Rough figures, taken from calculations and perturbed at random.

In the case of Al0.75Ga0.25As/Al0.375Ga0.625As on AlAs(001), the VBO (Al0.75Ga0.25As relative to Al0.375Ga0.625As) from approximate HSE06 with spin–orbit coupling is -0.12 eV.
Property: VBO (PbTiO3 relative to LaScO3); system: the PbTiO3/LaScO3 interface grown on GdScO3(001); approximate dielectric-dependent hybrid with spin–orbit coupling value: about 1.07 eV.
For the VBO (Al0.5Ga0.5N relative to GaN) of the Al0.5Ga0.5N/GaN interface grown on GaN(10−10) (remark: this method failed a lab check: barrier for holes), approximate HSE06 with spin–orbit coupling yields -0.1 eV.
The approximate HSE06 with spin–orbit coupling functional places the VBO (In0.3125Al0.3125Ga0.375As0.625Sb0.375 relative to In0.75Al0.1875Ga0.0625As0.5Sb0.5) for the In0.3125Al0.3125Ga0.375As0.625Sb0.375/In0.75Al0.1875Ga0.0625As0.5Sb0.5 interface grown on GaSb(001) at -0.20 eV.
The entry for the Si/Si0.28125Ge0.71875 interface grown on Si0.65625Ge0.34375(001) records the approximate HSE06 with spin–orbit coupling VBO (Si relative to Si0.28125Ge0.71875) as -0.78 eV.
Modelling the In0.9375Al0.0625As/InP interface grown on InAs(001) with approximate HSE06 with spin–orbit coupling, one finds that the VBO (In0.9375Al0.0625As relative to InP) is about 0.0 eV.
The approximate HSE06 with spin–orbit coupling data give the VBO (In0.25Ga0.75As0.25P0.75 relative to In0.0625Al0.25Ga0.6875As) for the In0.25Ga0.75As0.25P0.75/In0.0625Al0.25Ga0.6875As interface grown on GaAs(001) as -0.19 eV.
This section concerns the Zn0.4375Mg0.5625Se/MgS0.375Se0.625 interface grown on InP(001), whose VBO (Zn0.4375Mg0.5625Se relative to MgS0.375Se0.625) in approximate HSE06 with spin–orbit coupling is about 0.62 eV.
With approximate HSE06 with spin–orbit coupling, the VBO (InSb relative to In0.5625Ga0.4375Sb) for the InSb/In0.5625Ga0.4375Sb interface grown on InSb(001) (remark: a layer has next to no gap) is -0.4 eV.
The approximate dielectric-dependent hybrid with spin–orbit coupling data give the VBO (Ba0.5Pb0.5Hf0.75Sn0.25O3 relative to YLuO3) for the Ba0.5Pb0.5Hf0.75Sn0.25O3/YLuO3 interface grown on Ba0.5Pb0.5Hf0.75Sn0.25O3(001) as about -0.28 eV.
Evaluating the VBO (AlAs0.375Sb0.625 relative to GaAs0.5Sb0.5) for the AlAs0.375Sb0.625/GaAs0.5Sb0.5 interface grown on InP(001) with approximate HSE06 with spin–orbit coupling gives about -0.06 eV.
Approximate HSE06 with spin–orbit coupling puts the VBO (In0.5Al0.5Sb relative to In0.6875Al0.3125Sb) for In0.5Al0.5Sb/In0.6875Al0.3125Sb on In0.6875Al0.3125Sb(001) at about -0.18 eV.
Our approximate HSE06 with spin–orbit coupling estimate of the VBO (In0.3125Al0.6875As relative to AlAs0.75Sb0.25) for In0.3125Al0.6875As/AlAs0.75Sb0.25 on In0.4375Ga0.5625As(001) is about -0.28 eV.
Property: VBO (In0.4375Al0.5625As relative to In0.5625Al0.4375As); system: the In0.4375Al0.5625As/In0.5625Al0.4375As interface grown on InP(001); approximate HSE06 with spin–orbit coupling value: about 0.20 eV.
In the case of the GaAs0.875Sb0.125/AlAs interface grown on GaAs(110), the VBO (GaAs0.875Sb0.125 relative to AlAs) from approximate HSE06 with spin–orbit coupling is 0.95 eV.
Approximate HSE06 with spin–orbit coupling | InAs/In0.4375Al0.5625As on InP(001) | VBO (InAs relative to In0.4375Al0.5625As) | 0.65 eV
